Formula, Symmetry, System, Method, Remark, Result
germanium (Ge), "R-3m, rhombohedral", dilute Ir impurity, ML-r²SCAN+rVV10, -, impurity solution energy relative to its pure element 0.55 eV
melt-quenched amorphous Al9Se91, -, -, ML-r²SCAN+rVV10, a learned potential made the glass, E 13.4 GPa
Fe2AlIrO6, P21/m, (100) surface, ML-r²SCAN, -, ionization potential 4.65 eV
AlZn2AuCa, "Imm2, orthorhombic", -, ML-r²SCAN, -, shear modulus 22.7 GPa
P63/mmc WS2(0001) on P42/mnm MnO2(100), -, -, ML-r²SCAN+rVV10 with HSE06 band edges, -, valence band offset of the film with respect to the substrate 1.43 eV
PbS(110) with a Sr2B2O5(001) overlayer, -, -, ML-r²SCAN+rVV10 with HSE06 band edges, -, valence band offset of the film with respect to the substrate -2.85 eV
Ca4SiP4, "P-43n, cubic", phosphorus-on-silicon antisite (P_{Si}), ML-r²SCAN with HSE06 band edges, further charges may be stable, acceptor ionization energy (0/−) 1.52 eV
C5H9NO, "P2_1/c, monoclinic", "(11-3) slab, from the bulk band edges", ML-r²SCAN, -, ionization potential 5.84 eV
lithium indium telluride (LiInTe2), "I4/mcm, tetragonal", -, ML-r²SCAN, -, ion-clamped dielectric constant (r²SCAN) 7.63
Gd2BaO4, "Cmcm, orthorhombic", "migration of the oxygen interstitial, ion charge: -2, path: the easiest", ML-r²SCAN on a learned potential's paths, -, migration energy ΔEm 0.52 eV
Zr3Ba8Sb4O24, "Pm-3m, cubic", -, ML-HSE06, -, estimated band-gap energy 4.94 eV
2L-PdSe, -, -, ML-r²SCAN+rVV10, this method failed a lab check, separation energy per unit area 0.573 J/m²
Zn2Mg2Si2B, "C2/m, monoclinic", -, "ML-r²SCAN, quasi-harmonic to first order", -, r²SCAN orientation-averaged coefficient of linear thermal expansion at 300 K 15.3 ppm/K
GaC3N4, "P-43m, cubic", temperature: 300, ML-r²SCAN, -, "isotopically pure average lattice thermal conductivity at 300 K (r2SCAN, BTE) 2.22 W/m·K"
crystalline Mo3ZrN4/a-SiO2 gate stack, -, -, ML-r²SCAN, a learned potential made the glass, work per unit area to separate the interface without relaxation 1.07 J/m²
melt-quenched amorphous C55Si31O14 (ρ = 2.133 g/cm³), -, -, ML-r²SCAN+rVV10, a learned potential made the glass, formation energy per atom -0.09 eV atom⁻¹
In2CsSbSe2, "P-4m2, tetragonal", "Cs–Sb exchange defect, charge: 0", ML-r²SCAN, -, antisite pair formation energy (nearby sites) 3.15 eV
CrCo2Li3O6, "P-3m1, trigonal", -, ML-r²SCAN+U, -, bulk modulus B 152 GPa
Pd2Ag5F12, "P-1, triclinic", -, ML-r²SCAN, -, average electron effective mass 7.0 m_e
RuB2 on InP(110), -, -, ML-r²SCAN, -, interfacial energy 1.34 J/m²
melt-quenched amorphous 54BaO–46SiO2 (mol%), -, -, ML-r²SCAN, a learned potential made the glass, zero-frequency dielectric constant 11.3
RuOs3Si4, Im-3m, -, ML-r²SCAN, -, bulk resistivity at room temperature 4.52 micro-ohm cm
bilayer Ta2PdTe6, -, -, ML-r²SCAN+rVV10, this method failed a lab check, separation energy per unit area 0.352 J/m²
Nb(110)/Sc2Si2O7(111) interface, -, -, ML-r²SCAN+rVV10 with HSE06 band edges, -, electron Schottky barrier 1.79 eV
CuPdSr2, "P6_3/mmc, hexagonal", (10-11) slab, ML-r²SCAN+rVV10, -, WF 2.71 eV
Ta2ZrC2, "C2/m, monoclinic", -, ML-r²SCAN, -, estimated band-gap energy 0.00 eV
"Si(001)–Hf5Si3 interface, with interfacial Mo", -, -, ML-r²SCAN, -, interfacial energy 0.85 J/m²
CoAl(110)/MgSiN2(100) interface, -, -, ML-r²SCAN+rVV10 with HSE06 band edges, -, electron Schottky barrier 3.15 eV
InSc6Lu2N9, "R-3, rhombohedral", -, ML-HSE06, -, estimated band-gap energy 1.48 eV
Sn4GaAg11Te16, "Cm, monoclinic", -, ML-HSEsol, -, estimated band-gap energy 0.45 eV
RaAs2F12, "P-1, triclinic", "(1-11) slab, from the bulk band edges", ML-r²SCAN+rVV10, -, ionization potential 10.51 eV
GaN(000-1)–Ag3Sb interface, -, -, ML-r²SCAN, -, interfacial energy 1.39 J/m²